Crystal & Symmetry & Case & Method & Remark & Result \\
\hline
RhSb on Si(110), with segregated In & - & - & ML-r²SCAN & - & interfacial energy per unit area (γ_int) 0.20 J m-2 \\
orthorhombic Pr4B2Br5 & Immm & - & ML-r²SCAN & - & plasma energy ħω_p 1.64 eV \\
monoclinic GeSeS3 & Pc & - & ML-r2SCAN+rVV10 & - & average lattice thermal conductivity κL at 300 K without isotope scattering (Boltzmann transport equation, r2SCAN) 1.40 W m⁻¹ K⁻¹ \\
Rb6NbSbO8 & R-3m & - & ML-r²SCAN & - & hole effective mass mh* 5.7 m_0 \\
non-crystalline SiO2-ZnO-SnO2 (molar ratio 65:23:12) & - & - & ML-r2SCAN+rVV10 & a learned potential made the glass & E-modulus 68 GPa \\
hexagonal TiSi2N4 & P63/mmc & - & ML-r²SCAN & - & ΔEf -1.28 eV/atom \\
LiSrBr3Cl2 & Ima2 & - & ML-HSEsol & - & estimated bandgap 2.71 eV \\
Mg2RhAs & P63/mmc & - & ML-r²SCAN & - & plasma energy ħω_p 4.51 eV \\
monoclinic AuCuZnSiS4 & Pc & (0 1 0) slab & ML-RPBE & - & Ead of H using RPBE 1.14 eV \\
a-SiO2/a-HfO2 interface with Al–La oxide interlayer (cation ratio 75:25) & - & - & ML-r²SCAN & a learned potential made the glass; this method failed a lab check; the HfO2 is largely crystalline & gate threshold voltage shift -0.162 V \\
rhombohedral K2BiSi3O9 & R3 & - & ML-r²SCAN & - & ΔEf -2.46 eV/atom \\
triclinic BaCdNi4As2O12 & P1 & - & ML-r2SCAN+U & - & ΔEf -1.50 eV/atom \\
tetragonal thorium tin telluride ThSnTe & P4/nmm & (0 0 1) slab & ML-r2SCAN+rVV10 & - & γ_surf 0.53 J m-2 \\
Ni(001) bonded to Sr2TiO4(001) & - & - & ML-r2SCAN+rVV10 & this method failed a lab check & interfacial cleavage energy 1.32 J m-2 \\
La2FeZnIn & P4/mmm & - & ML-r²SCAN & - & plasma energy ħω_p 3.36 eV \\
Sc2Si2O7 & P21/m & (100) surface, from the bulk band edges & ML-r2SCAN+rVV10 & - & IP 8.21 eV \\
tetragonal calcium lutetium cobalt carbide CaLuCo2C2 & P-4m2 & (1 0 3) slab & ML-r²SCAN & - & γ_surf 1.75 J m-2 \\
rhombohedral Cs4KNpRe2F22 & R-3m & (01-12) slab, from the bulk band edges & ML-r2SCAN+U & - & IP 6.22 eV \\
tetragonal Zr-Ga compound ZrGa3 & I4/mmm & (1 0 0) slab & ML-r²SCAN & - & WF 4.15 eV \\
tetragonal Sc-Ir compound Sc8Ir & I4/mmm & (0 0 1) slab & ML-r2SCAN+rVV10 & - & γ_surf 1.23 J m-2 \\
Sn2Te5 & C2/m & interstitial Mg & an ML model of the study of a defect (r2SCAN+rVV10, against HSE06's band edges) & further charges may be stable & defect formation energy at mid-gap under the most favorable growth conditions 1.32 eV \\
trigonal magnesium zirconium bromide MgZrBr6 & P-31c & - & ML-HSE06 & - & estimated bandgap 3.81 eV \\
orthorhombic BaB2Se6 & Cmce & F-for-Se substitution (FSe) & ML-HSE06 & further charges may be stable & ε(+/0) − Ev 0.86 eV \\
In in Ag at 700 K & - & - & ML-r²SCAN & - & ΔG_seg at grain boundaries -0.12 eV \\